Machine-learning estimates for real and hypothetical materials.

At the ML-r²SCAN level, YAsPRh5 (space group P4/mmm) shows a bulk modulus divided by modulus of rigidity of 2.47.
According to ML-r2SCAN+rVV10, ZrAg3Y3O8 (space group R-3m) has an estimated slope of Eg versus the natural logarithm of volume of -0.78 eV.
At the ML-r²SCAN level, Mn2Li5S4Br (space group I4mm) shows a separation between the lowest conduction band and the next one of the same spin of 0.09 eV.
According to ML-r²SCAN, Sn2Hf8Sb (space group C2/m) has an estimated Eg^SOC of 0.00 eV.
According to ML-r2SCAN+rVV10, BiTl3 (space group P4/mmm) has a largest principal plasma frequency of 7.33 eV.
According to ML-r2SCAN+rVV10 with HSE06 band edges, the Bi_P defect in ordered Ca3BiAs0.5P0.5 (space group P2_1/c) (remark: further charges may be stable) has a donor ionization energy (+/0) of 1.29 eV.
At the ML-r2SCAN+U level, FeLa4LiO8 (space group Cmmm) shows a splitting between the top valence band and the next same-spin band of 0.047 eV.
At the ML-r2SCAN shifted to the HSE06 gap level, AlLaCa2P4 (space group Pmn2_1) shows a direct absorption onset at α = 1 μm⁻¹ of 1.51 eV.
At the ML-HSE06 level, C5H10BrNO (space group P2_12_12_1) shows an estimated minimum direct band gap of 5.88 eV.
According to ML-r²SCAN, IrYBa2O6 (space group Fm-3m) has a vibrational free energy F_vib at T = 200 K of 37.3 meV atom⁻¹.
At the ML-r2SCAN shifted to the HSE06 gap level, NaSbF6 (space group R-3) shows a direct-transition absorption coefficient α(589 nm) of 0.0 per μm.
According to ML-r²SCAN, La2MgRh4Sb3 (space group P-4m2) has a mass density of 8.37 g cm⁻³.